Estimated by a model fitted to DFT

With surrogate HSE06, we obtain for the +1 state of I interstitial in Hf0.5Zr0.5O2 in hafnia's polar orthorhombic form, with Hf and Zr in alternate (001) planes a diffusion barrier of 1.19 eV.

With estimated HSE06, we obtain for W at a site normally held by In next to the Ti_In substitutional defect in bixbyite In2O3 a binding energy (positive if they attract) (Ti_In(+1) + W_In(+3) → Ti_In–W_In(+4)) of -0.75 eV.

Calculations on the V_Si-Cu_i pair in orthorhombic Si2N2O with ML-predicted HSE06 yield a binding energy (positive if they attract) (Fermi level at the conduction band's bottom) of 1.43 eV.

Calculations on a nearest-neighbor pair of Sb in place of one Zn atom and La substituting for Zn in wurtzite ZnO (P63mc) with ML-predicted HSE06 yield a binding energy (attraction positive) for La_Zn(+1) + Sb_Zn(+1) + e⁻ → La_Zn–Sb_Zn(+1) of -0.15 eV.